Surrogate-model predictions

At the surrogate HSE06 level, one N atom in place of a host O atom with substitutional Na on the Hf site as its nearest neighbour in m-HfO2 (remark: shallow levels aren't counted) shows a +1/0 thermodynamic level below the CBM of 3.75 eV.